These calculated values have been blurred a little, so none is exact.

Estimated VBO (HfS3 − SnSe2) for SnSe2 on HfS3 (remark: this method failed a lab check: barrier for holes) (approximate r2SCAN+rVV10 with HSE06 band edges): about 0.51 eV.
For reference, the approximate r2SCAN+rVV10 with HSE06 band edges VBO (Ca3WO6 − AlInAs2) for P21/c Ca3WO6(10-1) on P-4m2 AlInAs2(112) [zincblende (110)] is -3.4 eV.
The approximate DFT-HSE06 prediction for the pair binding energy (energy released on pairing) for neutral pair from neutral constituents of a vacancy–Al defect pair (V_Te–Al_Zn) in zinc blende ZnTe (remark: the host may rearrange around Al_Zn–v_Te(0); Al_Zn–v_Te can rearrange into a lower defect; v_Te can rearrange into a lower defect) is 0.15 eV.
At the approximate DFT-r2SCAN level, the vacancy formation energy E_f for migration of the Re_Cu–V_Cu pair in cubic Cu (Fm-3m, fcc) (remark: The lowest form has the vacancy as far from the guest as the definition allows, so they may repel, and be kept together only by the definition) is about 1.02 eV.
For reference, the approximate DFT-HSE06 (+1/+2) CTL above the VBM for a Zn–Hf defect pair (Zn_Al–Hf_Al) in α-Al2O3 is 0.77 eV.
The predicted pair binding energy (energy released on pairing) for Si_Sc^{+1} + V_Sc^{+2} ⇌ (Si_Sc–V_Sc)^{+3} for Si on Sc's site next to a vacancy of Sc in cubic Sc2O3 (Ia-3) (remark: the host may rearrange around Si_Sc–v_Sc(+3); the host may rearrange around v_Sc(+2); a lower state of v_Sc(+2) may be missing), using approximate PBE0, is about 1.00 eV.
For the interface between Rh(001) and Sn-terminated SrSnO3(010), the approximate r2SCAN+rVV10 with HSE06 band edges n-type barrier height is 0.97 eV.
[approximate DFT-r2SCAN] The E_m in the (1 0 0) plane (upper bound) for interstitial P diffusion in orthorhombic Si2N2O (Cmc2_1, orthorhombic, charge state +1) is about 3.4 eV.
Using approximate DFT-HSE06, we find that the pair binding energy (energy released on pairing) for E_F at the CBM for B on C's site next to N on C's site in 4H-SiC (P63mc) is about 0.68 eV.
With approximate HSE06+SOC, the VBO (AlP − In0.0625Al0.0625Ga0.875P) for AlP/In0.0625Al0.0625Ga0.875P, pseudomorphic on GaP(001) is -0.35 eV.
This section concerns NbIr on Si(111) (remark: this method failed its lab check), whose n-type barrier height in approximate r2SCAN with HSE06 band edges is 0.53 eV.
Note on a Sn–Si defect pair (Sn_Ge–Si_Ge) in Ge-I: lowest energy found at a separation of 5.68 Å relative to the nearest-neighbor pair (charge state 0) with approximate DFT-r2SCAN is about 0.0 eV.
The CBO (Ge4As2Te7 − LaAlO3) obtained with approximate r2SCAN+rVV10 with HSE06 band edges for the rhombohedral Ge4As2Te7(0001)/rhombohedral LaAlO3(0001) heterojunction is about -2.28 eV.
Approximate r2SCAN with HSE06 band edges predicts the n-type barrier height for V5Si3 on SiGe(110) to be 0.81 eV.
With exchange and correlation described by approximate HSE06 (Ansatz, unrelaxed, k points: 2), the energy of segregation from the bulk for Ga for Si in plane 5 (site 3, with 4 Si as neighbours) at a contact of amorphous Ti0.50Si0.50 on Si, wide sample 3 is -0.95 eV.
Approximate DFT-HSE06 metastable (−2/−1) CTL above the VBM for a missing Sr atom (V_Sr) in tetragonal TiSrO3 (remark: sensitive to the host's soft mode; the perfect host can distort, which the reference lacks): about 0.27 eV.
